Machine-learning estimates, not calculations

* SiC (space group F-43m), I migration by the interstitial mechanism, 3C, charge +3: ML-r2SCAN energy barrier for diffusion (excluding formation) 3.27 eV
* Pt (space group Fm-3m), migration of interstitial H, fcc: surrogate r2SCAN long-range migration barrier 0.7 eV
* ZnO (space group P63mc), +1 state of Ga_i, wurtzite: ML-r2SCAN migration energy 0.85 eV
* BAs (space group F-43m), interstitial La diffusion, zinc-blende, charge +1: surrogate HSE06 migration barrier 1.93 eV
* In2O3, interstitial Pt atoms with charge 0, bixbyite: estimated r2SCAN kinetic barrier to long-range diffusion 1.47 eV
* GaSb (space group F-43m), mobile interstitial Zr in charge state +4, zinc-blende: estimated r2SCAN migration energy 1.68 eV
* TiO2 (space group P42/mnm), Cl migration by the vacancy mechanism, rutile, on O's site, paired with a vacancy of O, charge +1: ML-r2SCAN hopping barrier for long-range diffusion 2.63 eV
* BeO (space group P63mc), P migration by the vacancy mechanism, wurtzite, on O's site, paired with a vacancy of O, charge +1: ML-predicted r2SCAN migration energy 2.83 eV
* AlN, Cl_N + V_N complex [+3], wurtzite: ML-predicted r2SCAN migration barrier 4.55 eV
* Al2O3, As_Al–V_Al pair with charge -3, θ-phase: ML-estimated r2SCAN kinetic barrier to long-range diffusion 2.92 eV
* LaAlO3 (space group R-3c), Ta atom at an interstitial site [0], rhombohedral: ML-r2SCAN energy barrier for diffusion (excluding formation) 1.39 eV
* β-Ga2O3, Mn(Ga) diffusing via V(Ga) with charge -1: ML-predicted r2SCAN migration energy 2.38 eV
* InP (space group F-43m), Ru migration by the interstitial mechanism, zinc-blende, charge +1: ML-predicted r2SCAN migration barrier 0.81 eV
* C (space group Fd-3m), mobile interstitial Pd carrying total charge +2, diamond-cubic: estimated r2SCAN long-range migration barrier 3.44 eV
* Mo (space group Im-3m), La migration by the vacancy mechanism, bcc, on Mo's site, paired with a vacancy of Mo: surrogate r2SCAN migration barrier 1.78 eV
* BN (space group F-43m), Ru migration by the interstitial mechanism, zinc-blende, charge +2: estimated HSE06 migration enthalpy 3.36 eV
* tetragonal ZrO2, mobile interstitial Cd carrying total charge 0: ML-r2SCAN migration enthalpy 1.24 eV
* AlAs (space group F-43m), 0 state of mobile interstitial Sn, zinc-blende: ML-r2SCAN kinetic barrier to long-range diffusion 1.01 eV
* SiO2, Cu on interstitial sites with charge -1, α-quartz: ML-estimated r2SCAN energy barrier for diffusion (excluding formation) 0.21 eV
* ZrSiO4 (space group I41/amd), Pd_int carrying total charge +2, zircon-type: ML-predicted r2SCAN hopping barrier for long-range diffusion 0.74 eV
* YF3 (space group Pnma), Ta interstitial with charge +2, orthorhombic: ML-HSE06 migration barrier 1.73 eV
* Ge, Re interstitial with charge +3, diamond-cubic: ML-HSE06 diffusion barrier 1.23 eV
* GeO2 (space group P3121), Ba_int in the +2 charge state, α-quartz: surrogate r2SCAN migration barrier 0.43 eV
* hcp Co, vacancy-assisted La on Co sites (with V_Co): estimated r2SCAN migration barrier 1.56 eV